Predictions of a model fitted to DFT for possibly hypothetical materials (not calculations):

crystal, space group, functional, incompressibility [GPa]
SnPd₃Ti, Pnma, ML-DFT (r2SCAN), 158
Ag₄InAl₃Sc₁₂, I4/m, ML-DFT (r2SCAN), 76
IrV2O7, P-1, ML-r2SCAN+rVV10, 67
VO₅P, Pnma, ML-DFT (r2SCAN), 60
SnNb2O4, R3m, ML-r2SCAN+rVV10, 79
Zr₆K₃AsN₂O₆, C2, ML-DFT (r2SCAN), 101
Zn₄Au₂Ni, I4/mmm, ML-DFT (r2SCAN), 126
Al₂Pd₃Ca, C2/m, ML-DFT (r2SCAN), 102